Estimates for ideal, clean interfaces

Pnma YAlO₃(001) covered by Cc Cu₂SnS₃(010) | surrogate r2SCAN+rVV10 | W_sep: 1.37 J m-2
P63/mmc NiAs(10-11) on I41md NbAs(103) | surrogate r2SCAN+rVV10 | W_sep: 1.92 J m-2